Properties predicted by machine learning (not calculations):

When Ca$_{6}$Co$_{16}$Si$_{7}$ (Fm$\bar{3}$m, cubic) is calculated with ML-r²SCAN, the highest lattice vibrational frequency is 397 cm-1.
When Cs$_{3}$BiO$_{4}$ (P$\bar{1}$, triclinic) is calculated with ML-r²SCAN, the highest lattice vibrational frequency is 657 cm-1.
When TcBr$_{3}$ (P6$_{3}$/m, hexagonal) is calculated with ML-r2SCAN+rVV10, the highest lattice vibrational frequency is 286 cm-1.
When C3H7N11O2 (Cc) is calculated with ML-r²SCAN, the highest lattice vibrational frequency is 3383 cm-1.